ML-r2SCAN predicts that rhombohedral Rb2LaTe3O12 (R-3m, no. 166) has a formation energy per atom of -1.64 eV atom⁻¹.

ML-r²SCAN+rVV10 with HSE06 band edges predicts that face-centered cubic Au(100) on a rhombohedral LaCuO2(01-12) substrate (remark: this method failed a lab check) has an electron barrier height of 2.15 eV.

ML-r2SCAN gives trigonal Ca2Sn4Pd3Ru9 (P3, no. 143) a compression modulus of 138 GPa.

ML-r2SCAN gives orthorhombic RuCoB3 (Cmcm, no. 63) a compression modulus of 303 GPa.

ML-r²SCAN+rVV10, quasi-harmonic to first order gives monoclinic K2Mg8CdHgSb2Te8 (C2/c, no. 15) an α_V/3 at 300 K (r2SCAN) of 10.3 ppm/°C.

ML-r2SCAN predicts that amorphous Si0.8Al0.2Ox (remark: a learned potential made the glass) has a ΔE_form of -2.93 eV atom⁻¹.

ML-r2SCAN predicts that paired Cu-on-Ga and Ga-on-Cu antisites in orthorhombic Ba2CuGa3 (Pmm2, no. 25) (charge: 0) has a swap energy ΔE_swap for two nearby atoms of 0.01 eV.

ML-r2SCAN gives an isolated Ba impurity in Ag a ΔH_sol (elemental solute reference) of 1.05 eV.

ML-r²SCAN with HSE06 band edges gives a N_O center in rhombohedral Mg3TeO6 (R-3, no. 148) (remark: further charges may be stable) an E(0/1-) - E_VBM of 2.76 eV.

ML-r2SCAN gives the (101) surface of Ta4Fe7Sn2Ge2Pd (Cmmm) a WF of 4.36 eV.

ML-r2SCAN gives La6MnGe2S14 (P1) a hole effective mass of 6.8 m_e.

ML-r²SCAN+rVV10 predicts that amorphous Te0.54Si0.31Sn0.15 (remark: a learned potential made the glass) has a per-atom formation energy of -0.01 eV atom⁻¹.

ML-r2SCAN predicts that Y8SnGeRh6 (P-1) has a formation energy per atom of -0.86 eV atom⁻¹.

ML-HSE06 gives orthorhombic Na3VOSe3 (Cmc21, no. 36) an ε_∞ of 4.29.

ML-HSE06+D3 gives orthorhombic Pr2HfS5 (Pnma, no. 62) (remark: 4f levels left out) a predicted electronic band gap of 1.89 eV.

ML-r²SCAN+rVV10 predicts that amorphous Al0.97Mg0.03Ox (remark: a learned potential made the glass) has an elastic modulus (E) of 162 GPa.

ML-r2SCAN predicts that monoclinic Ag2Ga2SeTe3 (C2, no. 5) has a compression modulus of 48.3 GPa.

ML-r2SCAN gives Hf2Rh3Al (P-3m1) a predicted electronic band gap of 0.00 eV.

ML-r2SCAN gives orthorhombic Dy2GaAg2 (Pbam, no. 55) a shear modulus μ of 30.2 GPa.

ML-r2SCAN predicts that tetragonal PtGe6 (I4/mmm, no. 139) has a formation energy per atom of 0.02 eV atom⁻¹.

ML-r²SCAN and PBEsol+U gives Zn2Fe2OS3 (P-4m2) an ε_∞ of 7.41.

ML-r²SCAN+rVV10 predicts that monoclinic C14H8CuN4Se2 (C2/c, no. 15) has a hole effective mass of 9.2 m_e.

ML-r2SCAN gives a (12-32) slab of trigonal HfNb4Fe (P-3m1, no. 164) a surface energy γ of 2.32 J/m2.

ML-r²SCAN+D4 predicts that the (0001) surface of Bi2Ge2Te5 (P-3m1) has an ionization potential (IP) of 5.18 eV.